Estimates, from a fitted model

# ML-estimated bandgap [electron volts]; ML-estimated high-frequency dielectric constant; ML-estimated Debye temperature [kelvin]; ML-estimated total thermal conductivity [W/(m K)]; ML-estimated volume per atom [Å³ per atom]
Cu3P0.18Ta0.82Se4 = 2.25 6.5 215 2.9 22
lithium dichromate (P-1) = 2.25 3.7 360 2.5 12.6
holmium(III) telluride = 0.95 10 193 1.4 33
Ca0.92Sr0.08Nb4O11 = 3.64 5.1 449 2.2 12.7
Al4C0.6Si2.4 = 1.05 14 548 6.6 17.1
P-43m Cu3ZrS4 = 2.11 6.2 283 4.2 19.3
K2La2Mn3O10 = 1.57 5.7 501 3.0 12.1
Sc3Sr6Sb2N5 = 1.03 7.6 336 2.0 22
sodium orthovanadate = 3.67 2.8 427 2.6 13.6
K2SiSb2 = 1.24 6.9 171 1.5 35
Cmcm Cu0.85Hg0.15CN2 = 2.60 5.1 243 2.8 13.2
Se0.6S0.4 = 2.08 6.4 149 1.6 27
Cc NClO2F4 = 3.78 2.5 182 1.1 14.1
CsAg2Se6 = 1.74 6.9 144 0.42 29
Ag5Co2Tl3O10 = 1.31 7.0 223 2.4 13.9
BaAl2Se4 = 4.19 4.8 226 1.4 28